Crystal & Symmetry & System & Functional & Remark & Result \\
\hline
In4NiP & No. 124 & Ni and In on each other's sites, charge: 0 & ML-DFT (r2SCAN) & - & E_f (close antisite pair) 1.57 eV \\
YRh2/SiGe(100) metal-semiconductor junction & - & - & ML-r²SCAN with HSE06 band edges & this method failed a lab check & Schottky barrier height for electrons 0.54 eV \\